Neural-network predictions (not simulated directly):

Formula, Symmetry, Case, Method, Remark, Result
Al2CS, I-42d, S on Al's site, ML-r2SCAN with HSE06 band edges, further charges may be stable, trap level E_t − E_v (0/−) 1.67 eV
"β-Al1.5In0.25Ga0.25O3/β-Ga1.25Al0.75O3 heterojunction, coherently strained to (001)-oriented β-Al1.5Ga0.5O3", -, -, an ML model of a dielectric-dependent hybrid + spin-orbit coupling, this method failed a lab check, CBO (β-Al0.75Ga1.25O3 relative to β-Al1.5In0.25Ga0.25O3) -0.16 eV
tetragonal Cu2CdSnS4(001) covered by λ-LaBO3(101), -, -, ML-r2SCAN+rVV10, this method failed a lab check, work of separation 0.67 J/m^2
(100)-oriented SnFeCu2S4 surface, I-4, -, ML-DFT (r2SCAN), -, surface energy 0.69 J/m^2
monolayer BiOI supported on Cd(10-10), -, -, ML-r2SCAN+rVV10 with HSE06 band edges, this method failed a lab check, n-type Schottky barrier -0.42 eV
glassy Si33.4Ti6.8O18.5N41.3, -, -, ML-r2SCAN+rVV10, a learned potential made the glass, density 3.06 g/cm³
"GaAs/In0.6875Al0.1875Ga0.125P heterojunction, coherently strained to (001)-oriented GaAs", -, -, ML-HSE06 + spin-orbit coupling, this method failed a lab check, CBO (In0.6875Al0.1875Ga0.125P relative to GaAs) 0.15 eV
CsCl2, I4/mmm, -, ML-hybrid DFT (HSE06), -, predicted E_g 3.59 eV
Sn8Fe8Ca7Ba, Cmcm, -, ML-DFT (r2SCAN), -, predicted E_g 0.00 eV
Al0.1875Ga0.8125As/In0.375Al0.25Ga0.375As on Si0.1875Ge0.8125(001), -, -, ML-HSE06 + spin-orbit coupling, this method failed a lab check, CBO (In0.375Al0.25Ga0.375As relative to Al0.1875Ga0.8125As) -0.21 eV
tetragonal BiOI(001)/tetragonal ZrO2(001) heterojunction, -, -, ML-r2SCAN+rVV10 with HSE06 band edges, -, VBO (BiOI relative to ZrO2) 1.77 eV
Bi2CdCr4Ti2Na4Se16, P-31m, "Cr–Ti antisite pair, charge: 0", ML-DFT (r2SCAN), -, formation energy of a pair of neighbouring anti-site defects -0.02 eV